{"formula": "La₂Ir₄VSi₃", "sg": "Pmn2₁", "xc": "ML-r²SCAN", "Im ε_inter at ħω = 5 eV": 10.0}
{"formula": "Zr₂₁Sc₁₀AuN₇O", "sg": "Pmmn", "xc": "ML-r²SCAN", "Im ε_inter at ħω = 5 eV": 7.48}
{"formula": "Ba2Sr3Ge4Sb6", "sg": "P21/m", "xc": "ML-r²SCAN", "Im ε_inter at ħω = 5 eV": 7.64}
{"formula": "PtPd4Zn5", "sg": "P4/mmm", "xc": "ML-r²SCAN", "Im ε_inter at ħω = 5 eV": 6.10}
{"formula": "WIr₂Pt", "sg": "Amm2", "xc": "ML-r²SCAN", "Im ε_inter at ħω = 5 eV": 12.2}
{"formula": "Ir₅Au₄", "sg": "I4/mmm", "xc": "ML-r²SCAN", "Im ε_inter at ħω = 5 eV": 5.40}
{"formula": "Ca2NiZn4Pt2", "sg": "I4/mmm", "xc": "ML-r²SCAN", "Im ε_inter at ħω = 5 eV": 4.78}
{"formula": "SrGa", "sg": "R3̄m", "xc": "ML-r2SCAN+rVV10", "Im ε_inter at ħω = 5 eV": 4.24}
{"formula": "Ba₂₄SiAg₃Pt₁₀Rh₈", "sg": "P4/mmm", "xc": "ML-r²SCAN", "Im ε_inter at ħω = 5 eV": 4.69}
{"formula": "Co3Ge4IrRh4", "sg": "P-1", "xc": "ML-r²SCAN", "Im ε_inter at ħω = 5 eV": 9.8}
{"formula": "CaPtIn₉", "sg": "P6₃/mmc", "xc": "ML-r²SCAN", "Im ε_inter at ħω = 5 eV": 3.21}
{"formula": "Nb5Ni4", "sg": "P63/mcm", "xc": "ML-r²SCAN", "Im ε_inter at ħω = 5 eV": 11.6}
{"formula": "YPd2In", "sg": "P21/m", "xc": "ML-r²SCAN", "Im ε_inter at ħω = 5 eV": 6.81}
{"formula": "BaLaMg₁₀", "sg": "Pmmm", "xc": "ML-r²SCAN", "Im ε_inter at ħω = 5 eV": 1.87}
{"formula": "LaPdAuGe2", "sg": "P-42m", "xc": "ML-r²SCAN", "Im ε_inter at ħω = 5 eV": 8.26}
{"formula": "Si₂Ni₅GeTe₈Se₄", "sg": "C2/m", "xc": "ML-r2SCAN+rVV10", "Im ε_inter at ħω = 5 eV": 6.88}